Machine-learning estimates, not calculations

Formula, Functional, Remark, Work of separation [J/m^2]
I4/mmm NbPd3(001) on P42/mmc PtS(101), surrogate r2SCAN+rVV10, this method failed a lab check: work of separation, 2.9
α-SrTa₂O₆ (001)/rhombohedral RbIO₃ (112̄0) stack, surrogate r2SCAN+rVV10, -, 0.9
orthorhombic Y₃TaO₇ (010)/chalcopyrite CaGeN₂ (001) stack, surrogate r2SCAN+rVV10, -, 2
orthorhombic Ca₃SiO (110)/hexagonal WS₂ (0001) stack, surrogate r2SCAN+rVV10, -, 0.7
hcp Tl (101̄1)/fcc Au (100) stack, surrogate r2SCAN+rVV10, -, 1.7
cubic LaS (100)/trigonal HfS₂ (0001) stack, surrogate r2SCAN+rVV10, this method failed a lab check: work of separation, 1.2
L12 VIr₃ (100)/fcc Au (111) stack, surrogate r2SCAN+rVV10, -, 4.1
δ-Ni₂Si (001)/rhombohedral Fe₂O₃ (101̄1) stack, surrogate r2SCAN+rVV10, this method failed a lab check: work of separation, 2.3